Ti7Bi16SbO48 in C2/m
functional: ML-r2SCAN+U
modulus of elasticity in tension: 162 GPa

PbUV2O9 in P21/c
functional: ML-r²SCAN
vibrational free energy at 200 K: 51.3 meV atom⁻¹

C2H8Br3AgNO in P-1
functional: ML-r2SCAN+rVV10 shifted to the HSE06 gap
birefringence at a wavelength of 589 nm: 0.208

Tl3Ge3S2 in P21
functional: ML-r2SCAN+rVV10
valence band DOS mass: 1.39 m_0